Properties predicted by machine learning for possibly hypothetical materials (not simulated directly):

amorphous As56La44 oxynitride with 24% N; ML-DFT-r2SCAN (remark: a learned potential made the glass); static dielectric constant ε0: 18
germanium-arsenic-selenium glass (56 at.% Ge, 21 at.% As and 23 at.% Se); ML-DFT-r2SCAN (remark: a learned potential made the glass); static dielectric constant ε0: 21
amorphous Zn59Ga25W16 oxide; ML-DFT-r2SCAN (remark: a learned potential made the glass); static dielectric constant ε0: 13
Al28La12O60 glass; ML-DFT-r2SCAN (remark: a learned potential made the glass); static dielectric constant ε0: 14
amorphous Ge52Ta33Bi15 oxide; ML-DFT-r2SCAN (remark: a learned potential made the glass); static dielectric constant ε0: 12
amorphous Si23C28H49 at 2.448 g/cm³; ML-DFT-r2SCAN (remark: a learned potential made the glass); static dielectric constant ε0: 7.4
amorphous Ge61Ti18Te16Al5 oxide; ML-DFT-r2SCAN (remark: a learned potential made the glass); static dielectric constant ε0: 9
Zn17Hf10.1In8.5Sn4.8O59.6 glass; ML-DFT-r2SCAN (remark: a learned potential made the glass); static dielectric constant ε0: 16
Sn13.6Si9.9Zr6.5In4.1O66 glass; ML-DFT-r2SCAN (remark: a learned potential made the glass); static dielectric constant ε0: 12
Ti24.7La6.2Si3.4O65.6 glass; ML-DFT-r2SCAN (remark: a learned potential made the glass); static dielectric constant ε0: 25
Zn14.3Sn11.6Ge9.7In3.1O61.4 glass; ML-DFT-r2SCAN (remark: a learned potential made the glass); static dielectric constant ε0: 13
Al19.5Si7.9Hf6Zr4.1O56.9N5.6 glass; ML-DFT-r2SCAN (remark: a learned potential made the glass); static dielectric constant ε0: 11
amorphous Hf78Lu22 oxynitride with 50% N; ML-DFT-r2SCAN (remark: a learned potential made the glass); static dielectric constant ε0: 23
amorphous Pd87La13 oxide; ML-DFT-r2SCAN (remark: a learned potential made the glass); static dielectric constant ε0: 17
Si18.5Ca13.1Sc6.3Al4.2O41.7N16.2 glass; ML-DFT-r2SCAN (remark: a learned potential made the glass); static dielectric constant ε0: 11
amorphous C73P23Al4 oxide; ML-DFT-r2SCAN (remark: a learned potential made the glass); static dielectric constant ε0: 4.8
amorphous Zr42Ti32Ni26 oxide; ML-DFT-r2SCAN (remark: a learned potential made the glass); static dielectric constant ε0: 23
amorphous Al55Si31Sn14 oxide; ML-DFT-r2SCAN (remark: a learned potential made the glass); static dielectric constant ε0: 8
Si0.394B0.408N0.197:H glass (29 at.% H, mass density 1.733 g cm⁻³); ML-DFT-r2SCAN (remark: a learned potential made the glass); static dielectric constant ε0: 8
amorphous Sn52Ga34In14 oxide; ML-DFT-r2SCAN (remark: a learned potential made the glass); static dielectric constant ε0: 14
amorphous Ge29Sb37Se34; ML-DFT-r2SCAN (remark: a learned potential made the glass); static dielectric constant ε0: 29
Al32.1Si6.6O61.3 glass; ML-DFT-r2SCAN (remark: a learned potential made the glass); static dielectric constant ε0: 8
Ga31.5Zn7Hf2.5O59.1 glass; ML-DFT-r2SCAN (remark: a learned potential made the glass); static dielectric constant ε0: 12
amorphous Mo84Ca16 oxynitride with 52% N; ML-DFT-r2SCAN (remark: a learned potential made the glass); static dielectric constant ε0: 21